Machine-learning estimates, not calculations

We ran ML-predicted r²SCAN+rVV10 on a cubic Al(100)/tetragonal YPO4(110) stack (remark: this method failed a lab check: work of separation) and found that its work of separation is 0.58 J/m².

When baddeleyite-structured HfO2(−111) covered by Al(111) is calculated with ML-predicted r²SCAN+rVV10 (remark: this method failed a lab check: a work of adhesion's change between two substrates), the work of separation is 0.97 J/m².

When a rhombohedral B6P(01-12)/hexagonal MoTe2(0001) stack is calculated with ML-predicted r²SCAN+rVV10, the work of separation is 0.56 J/m².

When a TaN(10-10) (P-6m2)/trigonal BaSb2O6(11-20) stack is calculated with ML-predicted r²SCAN+rVV10 (remark: this method failed a lab check: work of separation), the work of separation is 1.79 J/m².